ML estimates (not calculations).

When C₈H₆N₂O₃ (P2₁/c) is calculated with ML-r2SCAN+rVV10, the hole effective mass m_p* is 6.5 m0. When Ta₀.₆₂Si₀.₃₂Ti₀.₀₆O₂.₃₁ glass is calculated with ML-hybrid DFT (HSE06) (remark: a learned potential made the glass), the estimated electronic gap counting tail states is 4.76 eV. When the W impurity in Al at T = 850 K is calculated with ML-DFT (r2SCAN), the Gibbs free energy of grain boundary segregation is -0.35 eV. We ran ML-r2SCAN with hybrid band edges on a monolayer molybdenum disulfide channel with an a-Tm₀.₈Ga₀.₂O₁.₇ dielectric (remark: a learned potential made the glass; this method failed a lab check; 4f levels left out) and found that its conduction band discontinuity (barrier for electrons) is 2.82 eV. We ran ML-DFT (r2SCAN) on Pd₆Ag₅Rh intermetallic (Cmmm) and found that its ω_p is 4.49 eV. We ran ML-r2SCAN+rVV10 on Cr3IrTe8 (C2/m) and found that its ΔE_f is -0.34 eV per atom. When Ba2Ga3Cu3Ir2 (Ibam) is calculated with ML-DFT (r2SCAN), the bulk modulus B is 64 GPa. When WGe2 on GaSb(110) is calculated with ML-DFT (r2SCAN), the energy per unit interface area is 1.17 J/m². We ran ML-r2SCAN+rVV10 on In₀.₀₆Te₀.₃₄Se₀.₆ glass (remark: a learned potential made the glass) and found that its modulus of elasticity is 17.3 GPa. We ran ML-DFT (r2SCAN) on crystalline W3TlN4 on amorphous Al2O3 (remark: a learned potential made the glass) and found that its work of separation with slabs frozen at the interface geometry is 0.99 J/m². When zinc fluoride (110) [P4₂/mnm] deposited on molybdenum disulfide (0001) [P6₃/mmc] is calculated with ML-r2SCAN+rVV10 with HSE06 band edges, the valence-band edge of ZnF₂ above that of MoS₂ is -4.61 eV. When Ge₀.₁₈Te₀.₈₂ glass is calculated with ML-r2SCAN+rVV10 (remark: a learned potential made the glass), the ΔE_form is 0.09 eV per atom. We ran ML-r2SCAN+rVV10 on ordered GaSe₀.₇₅S₀.₂₅(213̄1) (R3m) and found that its surface energy is 0.66 J/m². When Ba vacancy in Ba5CdTe6 (C2/m) (in the growth that favours it most) is calculated with ML-r2SCAN+rVV10 with HSE06 band edges (remark: further charges may be stable), the defect formation energy at mid-gap is 1.10 eV. When substitutional dysprosium on the cadmium site (DyCd) in Cu₂CdSnSe₂S₂ (C2) is calculated with ML-hybrid DFT (HSE06) (remark: further charges may be stable; 4f levels left out), the (+/0) level relative to the valence band maximum is 0.85 eV. We ran ML-r2SCAN+U+rVV10 on the cesium sodium manganese chloride Cs₂NaMnCl₆ (I4/m) and found that its hole effective mass m_p* is 3.09 m0. When the lanthanum yttrium silicide LaYSi (I4/mmm) is calculated with ML-DFT (r2SCAN) (remark: without LO-TO splitting), the highest-frequency Γ mode without LO–TO splitting is 219 cm⁻¹. We ran ML-DFT (r2SCAN) on a (103)-oriented surface of indium tungsten oxide In₄WO₅ (P1̄) and found that its surface energy is 0.28 J/m². We ran ML-DFT (r2SCAN) on the Li impurity in Al at T = 550 K and found that its Gibbs free energy of grain boundary segregation is -0.22 eV. When CaAs₂O₆ (P3̄) is calculated with ML-DFT (r2SCAN), the r2SCAN-calculated ε_inf is 3.35. When RbSiAsTe (P6₃mc) is calculated with ML-r2SCAN, without spin-orbit coupling, averaged at 300 K, over all directions, the avg. m_h* is 0.67 m0. We ran ML-DD-r2SCANH with spin-orbit coupling on SiAs₄S₄ (I4̄) and found that its estimated energy band gap is 2.43 eV. When antimony arsenide (C2) is calculated with ML-DFT (r2SCAN), the estimated energy band gap is 0.17 eV. When Mo(110) on Sb2O3(100) (valentinite structure) is calculated with ML-r2SCAN+rVV10 with HSE06 band edges, the Schottky barrier height for electrons is 1.11 eV. When Y₄Pt₉Zn₁₃ intermetallic (P6̄m2) is calculated with ML-DFT (r2SCAN), the shear modulus G is 36.7 GPa. We ran ML-hybrid DFT (HSE06) on SbBO₃ (Cc) (remark: without LO-TO splitting) and found that its highest-frequency Γ mode without LO–TO splitting is 1343 cm⁻¹. We ran ML-r2SCAN+rVV10 on Fm-3m Au(111) on Pm-3m NiAl(110) (remark: this method failed a lab check) and found that its interface separation energy is 2.77 J/m². We ran ML-r2SCAN+rVV10 on NaC₆O₄N₆H₄(201̄) (C2/m) and found that its surface energy is 0.22 J/m². We ran ML-r2SCAN+rVV10 on NF4VO2(TeO4)·3H2O (P21) and found that its shear modulus G is 14.1 GPa. We ran ML-DFT (r2SCAN) on Ca₆TiBeSiO₁₁(100) (Fm3̄m) and found that its surface energy is 0.90 J/m². When a fluorine self-interstitial (Fᵢ) in Mg₂Sb₃AsF₂₄ (P1̄) is calculated with ML-r2SCAN+rVV10 with HSE06 band edges (remark: further charges may be stable), the (+/0) level relative to the valence band maximum is 1.60 eV. We ran ML-DFT (r2SCAN) on amorphous B23H30N29Al18 at 1.753 g/cm³ (remark: a learned potential made the glass) and found that its ε(0) is 5.20.